Calculated results with some random noise added

zincite (ZnO), In_Zn substitutional defect and the Cu-on-Zn substitution on neighbouring sites / approximate HSE06 / binding energy when E_F lies at the conduction band's bottom: 0.34 eV
theta-Al2O3 in C2/m, first-neighbour pair formed by Si on the Al sublattice and substitutional Si on the Al site / approximate HSE06 / binding energy (positive if they attract) (Si_Al(-1) + Si_Al(-1) → Si_Al–Si_Al(-2)): 1.66 eV
zinc-blende GaAs, Cu in place of one Ga atom next to a Li atom at an interstitial site / approximate HSE06 / Fermi-level-dependent binding energy at the conduction band's bottom: 0.8 eV
litharge-type SnO, Y on the Sn sublattice adjacent to one Y atom in place of a host Sn atom / approximate HSE06 / binding energy of the neutral pair: 0.84 eV
monoclinic HfO2, one H atom in an interstitial position paired with the N-on-O substitution at nearest-neighbour distance / approximate HSE06 (remark: the host may rearrange around N_O–H_i(+5); N_O–H_i(+5) may not be converged) / fixed-charge binding energy for N_O(+4) + H_i(+1) → N_O–H_i(+5): -0.3 eV
wurtzite AlN, Ge on the Al site next to a Zr_Al substitution / approximate HSE06 / charge-conserving binding energy for Ge_Al(-1) + Zr_Al(+1) → Ge_Al–Zr_Al(0): 1.14 eV
rutile GeO2 in P42/mnm, V_O-V_O pair / approximate HSE06 / binding energy associated with v_O(0) + v_O(+2) → v_O–v_O(+2): 1.72 eV
wurtzite GaN, P_N-S_N complex / approximate HSE06 / fixed-charge binding energy (q = +1): -0.18 eV
α-quartz SiO2, F_O substitutional defect paired with F at a site normally held by O at nearest-neighbour distance / approximate HSE06 / binding energy (positive if they attract) (F_O(-1) + F_O(-1) → F_O–F_O(-2)): -1.08 eV
4H-SiC, P on C's site next to interstitial H / approximate HSE06 / binding energy of the pair in charge state +2: -0.3 eV
diamond cubic Si in Fd-3m, Ni_i defect in the first coordination shell of substitutional N on the Si site / approximate HSE06 (remark: the host may rearrange around N_Si–Ni_i(0)) / binding energy of the neutral pair: 0.38 eV
zinc-blende GaP in F-43m, Mg_Ga-S_P complex / approximate HSE06 / E_B (neutral): 2.6 eV